# Estimates from a network trained on simulations for known or invented materials

crystal & symmetry & method & result \\
\hline
IInRb & C2/m, #12 & ML-r2SCAN+rVV10 & VB1–VB2 splitting 1.311 eV \\
Mo3NbO22Ti3V7 & C2/c, #15 & ML-r2SCAN+U shifted to the HSE06 gap & index of refraction at 589 nm 2.85 \\
Al7Mn3NiW13 & P4/mmm, #123 & ML-r²SCAN & single-crystal elastic constant C13 154 GPa \\
Al2S23Sc10Y3 & P-3m1, #164 & ML-r²SCAN & CIELAB lightness L* 54.6 \\
AgPaSe3 & Cmcm, #63 & ML-r²SCAN & predicted fundamental gap including spin–orbit effects 0.23 eV \\
BeBrCs4I2 & P2/m, #10 & ML-r2SCAN+rVV10 & predicted lowest direct energy gap with spin–orbit effects 1.26 eV \\
Ga3Ir2Ti3 & P-62m, #189 & ML-r²SCAN & smallest principal value of unscreened ħω_p 1.96 eV \\
Si0.21875Ge0.78125/AlAs on Si0.5Ge0.5(110) & - & ML-HSE06 + spin-orbit coupling & predicted Eg(second layer) 1.68 eV \\